{"compound": "triclinic Mg14CrVO16", "space_group": "P1", "system": "(100) slab", "method": "ML-DFT-r2SCAN", "ionization energy [eV]": 2.1}
{"compound": "tetragonal CdBeTe2", "space_group": "I-42d", "system": "(101) slab", "method": "ML-DFT-r2SCAN", "ionization energy [eV]": 5.5}
{"compound": "triclinic Rb3Cu8AuO6", "space_group": "P-1", "system": "(113) slab", "method": "ML-r2SCAN+U", "ionization energy [eV]": 3.8}
{"compound": "tetragonal CrBe15Si16As32", "space_group": "I-4", "system": "(211) slab", "method": "ML-DFT-r2SCAN", "ionization energy [eV]": 5.1}
{"compound": "MgHgO2", "space_group": "P-4m2", "system": "(001) surface", "method": "ML-DFT-r2SCAN", "ionization energy [eV]": 5.9}
{"compound": "monoclinic K4Be3O5", "space_group": "C2/c", "system": "(001) slab", "method": "ML-DFT-r2SCAN", "ionization energy [eV]": 3.0}
{"compound": "monoclinic C9H4N2O4Pb", "space_group": "P21/c", "system": "(10-1) slab", "method": "ML-r2SCAN+rVV10", "ionization energy [eV]": 5.8}
{"compound": "LaAlBi2O6", "space_group": "P21/c", "system": "(011) surface", "method": "ML-DFT-r2SCAN", "ionization energy [eV]": 5.1}
{"compound": "Cu2ZnSnSe3S", "space_group": "P1", "system": "(10-2) surface", "method": "ML-r2SCAN+rVV10", "ionization energy [eV]": 5.3}
{"compound": "tetragonal LaRe3O12", "space_group": "P4/mbm", "system": "(221) slab", "method": "ML-r2SCAN+rVV10", "ionization energy [eV]": 8.5}
{"compound": "cubic Mo4ZrO8", "space_group": "F-43m", "system": "(100) slab", "method": "ML-DFT-r2SCAN", "ionization energy [eV]": 4.0}
{"compound": "rhombohedral NiSc2O4", "space_group": "R-3m", "system": "(01-15) slab", "method": "ML-DFT-r2SCAN", "ionization energy [eV]": 5.1}
{"compound": "La2CuWO6", "space_group": "C2/m", "system": "(001) surface", "method": "ML-DFT-r2SCAN", "ionization energy [eV]": 3.7}
{"compound": "tetragonal CdGa4Sc2As4Se4", "space_group": "I-4m2", "system": "(001) slab", "method": "ML-r2SCAN+rVV10", "ionization energy [eV]": 5.0}
{"compound": "rhombohedral Sr4OsO6", "space_group": "R-3c", "system": "(11-20) slab", "method": "ML-DFT-r2SCAN", "ionization energy [eV]": 2.0}
{"compound": "hexagonal RhBO3", "space_group": "P63/m", "system": "(10-12) slab", "method": "ML-DFT-r2SCAN", "ionization energy [eV]": 5.9}